{"formula": "W₂MgB₂", "sg": "P4/mbm", "xc": "ML-r2SCAN", "reflectance (λ = 550 nm) [%]": 50.8}
{"formula": "Nb₂IrHf₆", "sg": "P-62m", "xc": "ML-r2SCAN", "reflectance (λ = 550 nm) [%]": 55.3}
{"formula": "Bi₂TiZr₂", "sg": "P4/mbm", "xc": "ML-r2SCAN", "reflectance (λ = 550 nm) [%]": 47.2}
{"formula": "Ga₂IrPr", "sg": "Cmmm", "xc": "ML-r2SCAN", "reflectance (λ = 550 nm) [%]": 46.7}